Cl1 Na1 Nb1 Ni3 O11 in C2/c, No. 15 | ML-r2SCAN | strongest infrared line's intensity: 2149 km/mol
Au1 Ca8 H4 Li3 P6 in P2$_1$2$_1$2$_1$, No. 19 | ML-r2SCAN | strongest infrared line's intensity: 3321 km/mol
Au1 Cl3 F1 Nb1 O1 in Pmmn, No. 59 | ML-r2SCAN | strongest infrared line's intensity: 1928 km/mol
Cs2CoSe2 in Ibam | ML-r2SCAN+rVV10 and HSE06 | strongest infrared line's intensity: 218 km/mol
Na1 O6 S1 Ta1 in P-1, No. 2 | ML-r2SCAN | strongest infrared line's intensity: 1576 km/mol
Ni1 O4 Yb2 in Cmce, No. 64 | ML-r2SCAN+U and HSE06 | strongest infrared line's intensity: 1086 km/mol
Cr2 O4 S4 Sr1 Zn1 in P-1, No. 2 | ML-r2SCAN+U and HSE06 | strongest infrared line's intensity: 1356 km/mol
Mg2 P1 Sb3 Sn2 in C2, No. 5 | ML-r2SCAN+rVV10 and r2SCAN | strongest infrared line's intensity: 411 km/mol